Estimated by a model fitted to DFT

compound	method	remark	work of separation [J/m²]
Cmcm Pd3S(001)/R-3m Bi2Te2S(0001) interface	ML-estimated r²SCAN+rVV10	this method failed a lab check: work of separation	1.26
Fm-3m YH2(110) on P-3m1 La2O2S(0001)	ML-estimated r²SCAN+rVV10	this method failed a lab check: work of separation	1.43
P213 RuGe(100)/I4/mmm Ca4Sb2O(001) interface	ML-estimated r²SCAN+rVV10	-	2.05
I4/mmm WSi2(110)/Pm-3m NdHg(111) interface	ML-estimated r²SCAN+rVV10	-	2.53
Pm-3n Nb3Sn(110)/Fm-3m HfB12(110) interface	ML-estimated r²SCAN+rVV10	-	5.89
Pnma PtSi(101)/Fm-3m Co2FeAl(110) interface	ML-estimated r²SCAN+rVV10	-	3.42
Fm-3m Pb(100)/Pnma BaBr2(100) interface	ML-estimated r²SCAN+rVV10	this method failed a lab check: work of separation	0.3
Pm-3m TiIr3(100)/Fm-3m Mg2Si(110) interface	ML-estimated r²SCAN+rVV10	this method failed a lab check: work of separation	3.84
Pm-3m YbIn(100) on I4/mmm Gd2BiO2(103)	ML-estimated r²SCAN+rVV10	-	1.36
P4/mmm TiAl(101) on Fm-3m SrTe(100)	ML-estimated r²SCAN+rVV10	this method failed a lab check: work of separation	1.09
Zr(0001) on ZrO2(001) (tetragonal zirconia structure)	ML-estimated r²SCAN+rVV10	this method failed a lab check: a work of adhesion's change between two substrates	2.63
F-43m InAs(111)A/Pnma SrCaSn(001) interface	ML-estimated r²SCAN+rVV10	-	1.03
P63/mmc Ti(0001)/R32 Ni3S2(01-12) interface	ML-estimated r²SCAN+rVV10	-	4
Fm-3m Al(111)/P-62m CaAgP(10-10) interface	ML-estimated r²SCAN+rVV10	this method failed a lab check: work of separation	1.77
W(110) on a Mo2N(101) substrate	ML-estimated r²SCAN+rVV10	this method has passed no lab check, and failed one on pairs that react	4.75
P63/mmc Os(10-11)/F-43m ScNiBi(110) interface	ML-estimated r²SCAN+rVV10	this method failed a lab check: work of separation	3.41